Estimates, from a fitted model

# ML-estimated thermal conductivity [W/mK]; ML-estimated enthalpy of formation from the elements [eV per atom]; ML-estimated atomic volume [Å³ per atom]; ML-estimated melting temperature T_m [kelvin]
TiDy3Sb5 | 9.9, -0.99, 24.7, 1710
ZrB5 | 55, -0.47, 9.01, 2796
YbMg2As2 | 3.57, -1.07, 23.1, 1733
Hg6Rb2S7 | 0.58, -0.52, 26.5, 935
Na9Te6Bi | 0.66, -0.88, 30.9, 1012
CrSc3Si | 3.73, -0.50, 19.32, 1713
ScCsTe2 | 1.16, -1.46, 35.9, 1462
Bi4Zn5Sr [P-3m1] | 1.31, -0.23, 26.9, 887
Nb4GeS4 | 3.41, -1.05, 18.24, 1788
Cu3NbS3.35Se0.65 | 2.85, -0.69, 20.5, 1384
RuI4 | 1.08, -0.16, 35.3, 599
Mg2Ge0.62Si0.38 | 3.90, -0.32, 21.5, 1349
Cu0.0375Ni0.0125As1.9Te2.9 | 1.03, -0.05, 28.4, 656
AlVO2 | 9.1, -2.67, 9.72, 2155
LuGeTe3 | 1.31, -0.78, 31.4, 1228
Ba0.53Sr0.47F2 [Fm-3m] | 3.69, -4.20, 18.28, 1560
MnScSb | 6.2, -0.68, 19.83, 1573
TmSc3O6 | 6.2, -3.95, 12.21, 2521
GdSn0.4Ge1.6 | 12.3, -0.70, 22.0, 1408
Sc0.9Fe0.1BO3 | 11.4, -3.20, 10.18, 1790
ZnPdO2 | 13.1, -1.16, 11.50, 1576
CuSrGe4O10 | 2.86, -2.03, 13.15, 1502
Hf3Ba4Se10 | 0.70, -1.90, 28.9, 1764
SnNiFe | 24.5, -0.13, 15.51, 1188